Surrogate-model predictions for possibly hypothetical materials (not calculations)

ML-r²SCAN run on tetragonal CrRh6Ga (P4/mmm, #123) finished: bulk resistivity × electron mean free path = 9.5 ×10⁻¹⁶ Ω m²